Estimates, from a fitted model

# ML-estimated dielectric constant
BaCa2MoO6 is 22
NdLi(SeO4)2 is 10
Ba2Mg0.96Zn0.04WO6 is 18
Ba5EuZr2TaO13 is 35
O2Ga is 10
Li3PH12O10 is 5.5
CsO2PSe is 5.8
Sn5O2(SbO4)2 is 16